Estimates, from a fitted model

Columns: ML-estimated volume per atom V₀ [Å³]; ML-estimated Debye temperature Θ_D [kelvin]
In0.85Al0.15C8NO8 is 14.7, 280
O2H10C5S1.92W0.08N4 is 10.9, 270
KZnGaF6 is 13.5, 360
C6F4N2S is 13.1, 210
ZnCo12As6 (R-3m, no. 166) is 12.7, 340
I7H6ClFN2S is 23, 140
Bi4GaSbO9 (Aea2) is 15.3, 260
CuSn2S3 is 22, 240
Y17As5Cd5O43 (Cm, no. 8) is 13.6, 430
KEuCdO3 is 16.0, 300
Zn11B8Ir18 is 12.4, 310
CeSnF7 is 16.3, 280
Nb11In is 18.3, 260
Ba17Yb16Zn8Ge4O57 is 14.5, 360
Sr4InPO is 28, 270
C7H5KO5P is 11.3, 270
Fe7O18Ta3 (P1, no. 1) is 10.9, 510
Na2CdSO6 (P-1, no. 2) is 13.1, 340
RbCuTe is 31, 200
Li6Ge2S7 (P21/c, no. 14) is 19.4, 350
CsTaGeO5 is 16.0, 350
Na3TaI8O24 is 15.2, 240
Rb2TmO4 is 18.5, 240
Ga4Se2N3Cl2O6 is 17.4, 260